# A fitted model's guesses for materials that may not exist (not first-principles results)

compound	space group	functional	remark	result
Ti3Ga3CoS10	P31m	ML-r2SCAN	-	interband ε2 (0.75 eV) 5.3
Zr2Ti2N3	C2/m	ML-r2SCAN	-	states at Fermi level with spin-orbit coupling 0.459 per eV per atom
tetragonal ScNd2Co2Si2	I4/mmm	ML-r2SCAN+rVV10	4f moments left out	size of the spin polarisation at Fermi level 1.7 %
Ti(0001)/B-type pentoxide-structured Nb2O5(100)	-	ML-r2SCAN+rVV10	this method failed a lab check	work of adhesion (at most twice the metal's surface energy) 3.99 J/m²
monoclinic Eu2Te3O12	C2	ML-r2SCAN	-	minimum lattice thermal conductivity 1.05 W/(m K)
LaOCl(001) [P4/nmm] covered by CdSe(110) [F-43m]	-	ML-r2SCAN+rVV10 with HSE06 band edges	-	conduction offset (film less substrate) -2.40 eV
tetragonal MgGaAlO4	P4_122	ML-r2SCAN+U	-	elastic constant (C12) 80 GPa
trigonal SrFeTi2N4	P-31m	ML-r2SCAN	-	largest spin moment within a sphere 2.92 μB
rhombohedral Y2Rh5Zn12	R-3m	ML-r2SCAN	-	interband ε2 (3 eV) 10.7
tetragonal Ra8Bi5F	I-4	ML-r2SCAN+rVV10	-	hole density of states mass 1.76 m_e
Ag(111)/BaO-terminated cubic perovskite-structured BaZrO3(001)	-	ML-r2SCAN+rVV10	-	spacing 2.88 Å
hexagonal PtSeS	P6_3mc	ML-r2SCAN+rVV10	-	electron density of states mass 1.26 m_e